Compound & Space group & System & Functional & Remark & Result \\
\hline
AlGaSb (Al content 6.25%)/GaAsSb (Sb content 50%) heterojunction on a (110) InP substrate & - & - & ML-HSE06 with spin–orbit coupling & this method failed a lab check & CBM of GaAs0.5Sb0.5 relative to Al0.0625Ga0.9375Sb -0.25 eV \\
orthorhombic NiSiW & Pnma, no. 62 & Si–Ni antisite pair, charge: 0 & ML-r2SCAN meta-GGA & - & antisite pair formation energy (nearby sites) 2.24 eV \\
hexagonal CrRh3(30-31) surface & P-6m2, no. 187 & - & ML-RPBE & - & H adsorption energy (RPBE) -0.52 eV \\
trigonal BrF2KO2 & P-31m, no. 162 & - & ML-r2SCAN meta-GGA & - & hole effective mass mp* 5.0 m₀ \\
Mg2AgIn8 & P4/mmm & (211) surface & ML-r2SCAN meta-GGA & - & specific surface energy 0.44 J/m² \\
orthorhombic CaCl2(100) on rhombohedral MgAl2Se4(0001) & - & - & ML-r2SCAN+rVV10 with HSE06 band edges & - & VBM of CaCl2 relative to MgAl2Se4 -3.70 eV \\
Ti4SiO10 & P-1 & - & ML-r2SCAN meta-GGA & - & me* 2.71 m₀ \\
monoclinic MnO5ScV & C2/c, no. 15 & - & ML-HSE06 hybrid DFT & - & electronic contribution to the dielectric constant 4.32 \\
CdS0.4375Se0.3125Te0.25/Cd0.5625Mg0.4375S0.25Se0.75 heterojunction on a (001) CdTe substrate & - & - & ML-HSE06 with spin–orbit coupling & this method failed a lab check & CBM of Cd0.5625Mg0.4375S0.25Se0.75 relative to CdS0.4375Se0.3125Te0.25 0.35 eV \\
Zn3Hf on amorphous Al2O3 & - & - & ML-r2SCAN meta-GGA & a learned potential made the glass & unrelaxed interfacial separation energy per unit area 1.17 J/m² \\
tetragonal AlBaMg(110) surface & I4/mmm, no. 139 & - & ML-r2SCAN meta-GGA & - & specific surface energy 0.56 J/m² \\
ErSb contact on diamond(110) & - & - & ML-r2SCAN meta-GGA & - & interfacial energy 4.33 J/m² \\